Approximate values: calculated results with some random noise added.

The approximate HSE06 result for the interface segregation energy E$_{seg}$ with respect to bulk Ge of Pb substituting for Ge or Si at the Ge/Si(001) heterointerface (2D concentration of 1.69×10¹⁴ atoms per cm²) is 0.02 eV.
The segregation energy from bulk GaAs obtained with approximate r²SCAN for an interstitial H atom at the GaAs-on-Ge(001) interface (2D concentration of 1.55×10¹⁴ atoms per cm²) (remark: another sort of site lies lower) is -0.42 eV.
Question: For Mg incorporated on Al or In sites at the In$_{0.5}$Al$_{0.5}$As/InP(001) heterojunction interface (2D concentration of 1.43×10¹⁴ atoms per cm²), what is the segregation energy from bulk InP in approximate r²SCAN? Answer: -0.10 eV.
Within approximate HSE06, the segregation energy from bulk GaSb for Cd in place of Ga at the interface of InAs on GaSb(001) (1.33×10¹⁴ per cm²) comes to 0.0 eV.
For N in place of Ge or Si at the interface of Ge on Si(111) (1.95×10¹⁴ per cm²) (remark: another sort of site lies lower), we find the approximate r²SCAN interface segregation energy E$_{seg}$ with respect to bulk Ge to be about -0.5 eV.
Going by approximate r²SCAN, the segregation energy from bulk Al$_{0.25}$Ga$_{0.75}$N for the As-on-N substitutional defect at the interface of Al$_{0.25}$Ga$_{0.75}$N on (0001)-oriented GaN (2D concentration of 0.71×10¹⁴ atoms per cm²) should be about -0.32 eV.
Going by approximate HSE06, the segregation energy from bulk In$_{0.5}$Ga$_{0.5}$P for Sc in place of Al, Ga or In at the interface of In0.5Al0.5P on In0.5Ga0.5P(001) (1.55×10¹⁴ per cm²) should be 0.0 eV.
Approximate r²SCAN predicts the segregation energy from bulk Si$_{0.5}$Ge$_{0.5}$ for Te in place of Ge or Si at the interface of Si0.5Ge0.5 on Si(111) (0.65×10¹⁴ per cm²) (remark: the alloy is an ordered stand-in) to be about -0.03 eV.
For a system consisting of substitutional Te on Ge or Si sites at the Si$_{0.5}$Ge$_{0.5}$/Si(110) interface (2D concentration of 1.19×10¹⁴ atoms per cm²) (remark: the alloy is an ordered stand-in), the approximate HSE06 segregation energy from bulk Si$_{0.5}$Ge$_{0.5}$ is about -0.02 eV.
For reference, the approximate HSE06 segregation energy from bulk Si$_{0.25}$Ge$_{0.75}$ for Al substituting for Ge or Si at the interface of Ge grown on Si$_{0.25}$Ge$_{0.75}$(001) (2D concentration of 1.59×10¹⁴ atoms per cm²) (remark: the alloy is an ordered stand-in) is about -0.17 eV.
This section concerns Sc_Al, Sc_Ga or Sc_In at the In$_{0.5}$Al$_{0.5}$P/In$_{0.5}$Ga$_{0.5}$P(001) interface (2D concentration of 1.55×10¹⁴ atoms per cm²), whose segregation energy from bulk In$_{0.5}$Ga$_{0.5}$P in approximate HSE06 is -0.02 eV.
